Estimates for ideal, clean interfaces

Compound	Method	Remark	Result
SrGa$_4$(112) (I4/mmm) deposited on Li(100) (Im$\bar{3}$m)	ML-estimated r2SCAN+rVV10	-	interface separation energy 1.3 J/m^2
Sn(110) (I4$_1$/amd) deposited on YPt$_3$(110) (Pm$\bar{3}$m)	ML-estimated r2SCAN+rVV10	-	interface separation energy 3.39 J/m^2
P-62m Pt2Ge(11-21) on P42/mnm SnO2(101)	ML-estimated r2SCAN+rVV10	this method failed a lab check: work of separation	interface separation energy 1.75 J/m^2
Cmcm BaZnOS(010) on F-43m InP(100)	ML-estimated r2SCAN+rVV10	-	interface separation energy 0.5 J/m^2
CaCrO$_4$(101) (I4$_1$/amd) deposited on InAs(110) (F$\bar{4}$3m)	ML-estimated r2SCAN+rVV10	-	interface separation energy 0.38 J/m^2
P3121 BiPO4(10-10) on P-3m1 HfS2(0001)	ML-estimated r2SCAN+rVV10	-	interface separation energy 0.11 J/m^2
LaGa$_2$(10$\bar{1}$2) (P6/mmm) deposited on RuO$_2$(110) (P4$_2$/mnm)	ML-estimated r2SCAN+rVV10	-	interface separation energy 3.08 J/m^2
P42/mnm MgF2(100) on F-43m LiZnN(100)	ML-estimated r2SCAN+rVV10	-	interface separation energy 0.48 J/m^2
Zn(0001) (P6$_3$/mmc) deposited on SmSF(001) (P4/nmm)	ML-estimated r2SCAN+rVV10	this method failed a lab check: work of separation	interface separation energy 0.69 J/m^2
CuAu(110) (P4/mmm) deposited on Nd$_2$O$_2$S(0001) (P$\bar{3}$m1)	ML-estimated r2SCAN+rVV10	this method failed a lab check: work of separation	interface separation energy 1.07 J/m^2
La(111)–Y$_2$Si$_2$O$_7$(110) (thortveitite type) interface	ML-estimated r2SCAN+rVV10	this method failed a lab check: a work of adhesion's change between two substrates	work of interfacial separation per unit area 1.23 J/m^2
Pm-3m LaPd3(100) on P4/mbm V3B2(201)	ML-estimated r2SCAN+rVV10	-	interface separation energy 3.88 J/m^2
P-6m2 WC(10-10) on C2/c MgGeO3(110)	ML-estimated r2SCAN+rVV10	this method failed a lab check: work of separation	interface separation energy 0.82 J/m^2
TiSi(110) (Pnma) deposited on Gd$_2$BiO$_2$(101) (I4/mmm)	ML-estimated r2SCAN+rVV10	-	interface separation energy 1.57 J/m^2
As$_2$Te$_3$(001) (C2/m) deposited on SnO(001) (P4/nmm)	ML-estimated r2SCAN+rVV10	-	interface separation energy 0.32 J/m^2
ZrW$_2$(110) (Fd$\bar{3}$m) deposited on LaGaO$_3$(100) (Pnma)	ML-estimated r2SCAN+rVV10	this method failed a lab check: work of separation	interface separation energy 3.03 J/m^2
YGe(111) (Cmcm) deposited on ScVO$_4$(101) (I4$_1$/amd)	ML-estimated r2SCAN+rVV10	this method failed a lab check: work of separation	interface separation energy 1.87 J/m^2
Li$_3$Sb(111) (Fm$\bar{3}$m) deposited on YCuS$_2$(001) (Pnma)	ML-estimated r2SCAN+rVV10	-	interface separation energy 0.77 J/m^2
ScPt$_3$(100) (Pm$\bar{3}$m) deposited on FeNi$_3$(100) (Pm$\bar{3}$m)	ML-estimated r2SCAN+rVV10	-	interface separation energy 4.33 J/m^2
Ir(111) on MgB-ended MgB2(10−14) (aluminium diboride structure)	ML-estimated r2SCAN+rVV10	this method has passed no lab check, and failed one on pairs that react	work of interfacial separation per unit area 3.6 J/m^2
MnPd(001) (P4/mmm) deposited on Si(100) (Fd$\bar{3}$m)	ML-estimated r2SCAN+rVV10	this method failed a lab check: work of separation	interface separation energy 4.09 J/m^2
WSi$_2$(001) (I4/mmm) deposited on MnSb(10$\bar{1}$0) (P6$_3$/mmc)	ML-estimated r2SCAN+rVV10	-	interface separation energy 1.81 J/m^2
Ta$_5$B$_6$(010) (Cmmm) deposited on Bi$_2$Ir$_2$O$_7$(100) (Fd$\bar{3}$m)	ML-estimated r2SCAN+rVV10	-	interface separation energy 2.47 J/m^2
YSb(100) (Fm$\bar{3}$m) deposited on LaOF(100) (P4/nmm)	ML-estimated r2SCAN+rVV10	this method failed a lab check: work of separation	interface separation energy 0.73 J/m^2
K$_2$O(110) (Fm$\bar{3}$m) deposited on SrBi$_2$O$_4$(100) (C2/m)	ML-estimated r2SCAN+rVV10	-	interface separation energy 0.39 J/m^2
MnPt(001) (P4/mmm) deposited on CrB(111) (Cmcm)	ML-estimated r2SCAN+rVV10	-	interface separation energy 3.96 J/m^2
Ti$_3$AlC$_2$(0001) (P6$_3$/mmc) deposited on Ti$_3$O(10$\bar{1}$0) (P$\bar{3}$1c)	ML-estimated r2SCAN+rVV10	-	interface separation energy 3.44 J/m^2
Cu(110) (Fm$\bar{3}$m) deposited on LaAsTe(001) (Pnma)	ML-estimated r2SCAN+rVV10	this method failed a lab check: work of separation	interface separation energy 1.71 J/m^2
AuZn(110) (Pm$\bar{3}$m) deposited on InTe(111) (Fm$\bar{3}$m)	ML-estimated r2SCAN+rVV10	-	interface separation energy 1.17 J/m^2
P3112 V6C5(0001) on Pm-3m YbHg(110)	ML-estimated r2SCAN+rVV10	-	interface separation energy 2.6 J/m^2
Pt$_3$Ge(101) (I4/mcm) deposited on CoPt(001) (P4/mmm)	ML-estimated r2SCAN+rVV10	-	interface separation energy 3.98 J/m^2
Hf$_2$Ge(101) (I4/mcm) deposited on CuInO$_2$(01$\bar{1}$2) (R$\bar{3}$m)	ML-estimated r2SCAN+rVV10	this method failed a lab check: work of separation	interface separation energy 2.01 J/m^2